Estimates for ideal, clean interfaces

Crystal  Functional  Remark  Work of separation [J/m²]
C2/m CuAl(001) on Pm-3m KMgF3(100)  surrogate r2SCAN+rVV10  this method failed a lab check: work of separation  0.75